ML-r2SCAN predicts that orthorhombic Ba20Hf3Mg2Rh5 (Immm, no. 71) has a room-temperature resistivity of 180 micro-ohm cm.
ML-HSE06 predicts that cubic SrAgTiNbO6 (F-43m, no. 216) (remark: without LO-TO splitting) has a maximum zone-center phonon frequency (no LO-TO splitting) of 887 cm^-1.
ML-HSE06 gives monoclinic CsRbGd2Te4 (Pm, no. 6) an electronic dielectric constant of 5.71.
an ML model of a dielectric-dependent hybrid + SOC gives the SrHfO3/Sr0.5Ba0.5TiO3 heterojunction, pseudomorphic on NdGaO3(001) (remark: this method failed a lab check) a CBM of Ba0.5Sr0.5TiO3 relative to SrHfO3 of -2.27 eV.
ML-r2SCAN gives rhombohedral Zr6Sn3GeTe6 (R-3m, no. 166) a room-temperature resistivity of 51 micro-ohm cm.
ML-r2SCAN+rVV10 with HSE06 band edges gives CoAl(110) on MgO(110) (rock salt structure) an n-type SBH of 2.89 eV.
ML-r2SCAN predicts that triclinic SrC7H2O6·3H2O (P1, no. 1) has a heat of formation of -1.06 eV atom⁻¹.
ML-r2SCAN predicts that tetragonal Mo10Mn (P4/mmm, no. 123) has an ω_p of 4.85 eV.